crystal; symmetry; theory; estimated band gap [eV]
RbKSi6As6; P63mc; ML-DFT-HSE06; 1.43